Na2AcCo2SbO9 (space group P2_1); ML-HSE06; predicted band gap Eg 2.32 eV
YF3 (010) (β-YF3 structure)–K (110) interface; ML-r²SCAN+rVV10 with HSE06 band edges; Ec − EF at the interface 1.89 eV